Machine-learning estimates for materials that may not exist

Calculations on an a-Y0.9Nb0.1S1.6 gate dielectric on GaN with ML-r2SCAN with hybrid band edges (remark: a learned potential made the glass; this method failed a lab check) yield a conduction band discontinuity (insulator relative to the semiconductor) of 0.8 eV.
Calculations on Cs3K5Sc2Mo5S20 (P21/m) with ML-r2SCAN+rVV10 yield an effective mass of a hole (m*_h) of 6 m0.
With ML-HSE06, we obtain for C6H10Br6O2 (No. 14) an estimated energy gap of 4.2 eV.
Calculations on the (101) surface of NbVB4 (Immm) with an ML model of the study of adsorption in HSE06 (starting from r2SCAN's structures) yield an adsorption energy E_ads of H at the HSE06 level of -0.7 eV.